compound; symmetry; case; functional; predicted gap at face [eV]
MnZrO4(11-1) surface; P21/c, monoclinic; -; ML-r2SCAN+U; 1.03
CdBeBr4(001) surface; P-42c, tetragonal; -; ML-r2SCAN+rVV10; 3.82
Cs2BiH(100) surface; I4mm, tetragonal; -; ML-DFT (r2SCAN); 0.94
Sr16Ti9Tc7O48(110) surface; P4, tetragonal; -; ML-r2SCAN+U; 0.73
CaMgSi2P4(100) surface; I-4, tetragonal; -; ML-DFT (r2SCAN); 0.99
NaAlO2(10-14) surface; R-3m, rhombohedral; -; ML-DFT (r2SCAN); 4.47
PbCrO(BO3); Pnma, orthorhombic; (100) surface; ML-r2SCAN+rVV10; 1.95
Ca2AlAsSe5(100) surface; Cmc21, orthorhombic; -; ML-r2SCAN+rVV10; 1.46